Estimated by a model fitted to DFT

HfO2 in Pca21, Sc on Hf's site next to Ta on Hf's site / ML-estimated HSE06 / complex binding energy for Sc_Hf (q = -1) + Ta_Hf (q = -1) ⇌ (Sc_Hf-Ta_Hf) (q = -2) (energy released on pairing): -0.11 eV
diamond cubic elemental silicon in Fd-3m, Ni interstitial adjacent to substitutional Au (Ni_i–Au_Si) / ML-predicted HSE06 / complex binding energy for Au_Si (q = -1) + Ni_i (q = 0) ⇌ (Au_Si-Ni_i) (q = -1) (energy released on pairing): 0.71 eV
rhombohedral perovskite lanthanum aluminium oxide, Li interstitial adjacent to a Hf-on-Al substitution (Li_i–Hf_Al) / ML-HSE06 / complex binding energy for neutral defects (energy released on pairing): -0.05 eV
4H-SiC in P63mc, C on Si's site next to interstitial Mn / estimated HSE06 / complex binding energy for C_Si (q = 0) + Mn_i (q = 0) ⇌ (C_Si-Mn_i) (q = 0) (energy released on pairing): 1.59 eV
indium gallium zinc oxide (InGaZnO4) in P2/m, vanadium diffusing interstitially, ordered crystalline, triply positive / ML-HSE06 / migration barrier: 1.16 eV
beta-trisilicon tetranitride, Ti-on-Si substitution adjacent to a Sn-on-Si substitution (Ti_Si–Sn_Si) / estimated HSE06 / complex binding energy for E_F at the VBM (energy released on pairing): -0.02 eV
c-diindium trioxide, Zr-on-In substitution adjacent to a P-on-O substitution (Zr_In–P_O) / ML-estimated HSE06 (remark: shallow levels aren't counted) / (6+/4+) thermodynamic transition level above the valence band edge: 1.18 eV
carbon (C) in Fd-3m, Cr interstitial adjacent to substitutional Be (Cr_i–Be_C) / estimated HSE06 / complex binding energy for neutral defects (energy released on pairing): 7.97 eV
antiferrodistortive strontium titanium trioxide, Re-on-Ti substitution adjacent to a Cd-on-Sr substitution (Re_Ti–Cd_Sr) / estimated HSE06 / complex binding energy for Cd_Sr (q = 0) + Re_Ti (q = -1) ⇌ (Cd_Sr-Re_Ti) (q = -1) (energy released on pairing): 0.04 eV
hafnon (hafnium(IV) silicate), Fe interstitial adjacent to a Ga-on-Hf substitution (Fe_i–Ga_Hf) / surrogate HSE06 / complex binding energy for Ga_Hf (q = -1) + Fe_i (q = +3) ⇌ (Ga_Hf-Fe_i) (q = +2) (energy released on pairing): 2.44 eV
zinc-blende InP in F-43m, Al on In's site next to As on In's site / ML-predicted HSE06 (remark: shallow levels aren't counted) / (+/0) thermodynamic transition level above the valence band edge: 0.86 eV
GaSb in F-43m, F migration by the interstitial mechanism, zinc-blende, charge -1 / ML-estimated r2SCAN / migration barrier: 0.97 eV
alpha-Al2O3 in R-3c, Cl on O's site next to Fe on Al's site / ML-estimated HSE06 / complex binding energy for E_F at midgap (energy released on pairing): 0.84 eV
red copper oxide (Cu2O) in Pn-3m, Co interstitial adjacent to a vacancy on the O sublattice (Co_i–V_O) / estimated HSE06 / complex binding energy for V_O (q = 0) + Co_i (q = 0) ⇌ (V_O-Co_i) (q = 0) (energy released on pairing): 0.47 eV
wurtzite AlN in P63mc, Mn on Al's site next to interstitial Mn / estimated HSE06 (remark: shallow levels aren't counted) / (3+/2+) thermodynamic transition level above the valence band edge: 0.74 eV
wurtzite ZnO in P63mc, K on the Zn site paired with Zr on the Zn site / ML-HSE06 / complex binding energy for K_Zn (q = -1) + Zr_Zn (q = +2) ⇌ (K_Zn-Zr_Zn) (q = +1) (energy released on pairing): 0.99 eV